- MnTlRbBr4 (P21/m, #11): ML-r²SCAN+rVV10 hole mass 2.38 m_e
- SrSi3Te3H2S3 (P21, #4): ML-r²SCAN+rVV10 hole mass 1.09 m_e
- RaKBP2O8 (Cc, #9): ML-r2SCAN hole mass 15.7 m_e
- MnNp4Cs4P6O28 (P21/c, #14): ML-r²SCAN+U hole mass 29.9 m_e
- Ir4Ba11O24 (I41/a, #88): ML-r2SCAN hole mass 15.1 m_e
- Na2SnF6 (P-3m1): ML-r²SCAN+U hole mass 8.7 m_e
- Ni2Cu3La3Sb2S13 (P21, #4): ML-r2SCAN hole mass 2.84 m_e
- pyrochlore Mn2In2O7: ML-r²SCAN+U hole mass 2.41 m_e
- LaHBr2 (R3m, #160): ML-r2SCAN hole mass 2.38 m_e
- RbIn3Cr2O8(OH)6 (R-3m): ML-r2SCAN hole mass 2.80 m_e
- RhCoAgF6 (P312, #149): ML-r²SCAN+U hole mass 6.4 m_e
- TlGeSe3 (P-31m, #162): ML-HSE06 with spin-orbit coupling where it matters, averaged at 300 K, over all directions mean hole mass in HSE06 0.76 mₑ
- TlNa2(OH)3 (P21/m): ML-r2SCAN hole mass 2.61 m_e
- TaPCl10 (P-1, #2): ML-r²SCAN+rVV10 hole mass 7.0 m_e
- Ac4Na4RbCs7H24 (P1, #1): ML-r2SCAN hole mass 2.28 m_e
- BaLa2Mg3TiO9 (P1): ML-r2SCAN hole mass 2.63 m_e